Rough figures, taken from calculations and perturbed at random

Crystal, Symmetry, System, Functional, Remark, Result
4H-silicon carbide, -, B-for-Si substitution complexed with a Si-site vacancy (B_Si–V_Si), approximate HSE06 hybrid DFT, B_Si–v_Si(0) can rearrange into a lower defect; B_Si–v_Si can rearrange into a lower defect; v_Si can rearrange into a lower defect, E_b for Fermi level at the valence band maximum (positive = bound) 0.91 eV
monoclinic hafnium oxide, -, F-for-O substitution complexed with a Mg-for-Hf substitution (F_O–Mg_Hf), approximate HSE06 hybrid DFT, -, E_b for Fermi level in the middle of the gap (positive = bound) 1.21 eV
GaN (gallium nitride), -, Al-for-Ga substitution complexed with a C-for-Ga substitution (Al_Ga–C_Ga), approximate HSE06 hybrid DFT, -, E_b for Al_Ga^{0} + C_Ga^{+} -> (Al_Ga-C_Ga)^{+} (positive = bound) 0.13 eV
α-Al2O3, R-3c, Ca on Al's site next to Ga on Al's site, approximate HSE06 hybrid DFT, -, E_b for Fermi level in the middle of the gap (positive = bound) 0.05 eV
HfZrO4, Pc, "vacancy of Hf next to a vacancy of O, an ordered alloy", approximate HSE06 hybrid DFT, v_Hf–v_O(-6) may not be converged; v_Hf can rearrange into a lower defect, E_b for V_Hf^{4-} + V_O^{2-} -> (V_Hf-V_O)^{6-} (positive = bound) -0.12 eV
GaAs (gallium arsenide), -, Cu-for-Ga substitution complexed with a S-for-As substitution (Cu_Ga–S_As), approximate HSE06 hybrid DFT, -, E_b for Cu_Ga^{2-} + S_As^{+} -> (Cu_Ga-S_As)^{-} (positive = bound) 0.96 eV
monoclinic zirconia, -, Ga-for-Zr substitution complexed with a Hf-for-Zr substitution (Ga_Zr–Hf_Zr), approximate HSE06 hybrid DFT, the host may rearrange around Ga_Zr–Hf_Zr(+1); the host may rearrange around Ga_Zr(+1), E_b for Ga_Zr^{+} + Hf_Zr^{0} -> (Ga_Zr-Hf_Zr)^{+} (positive = bound) 0.55 eV